ML-hybrid DFT (HSE06) predicts that the KCdSb(0001) surface [P6$_{3}$/mmc, #194] (from the bulk band edges) has an ionization energy of 1.9 eV.
ML-hybrid DFT (HSE06) gives the Ba$_{6}$Ti$_{5}$S$_{16}$(001) surface [I4/mmm, #139] (from the bulk band edges) an ionization energy of 4.4 eV.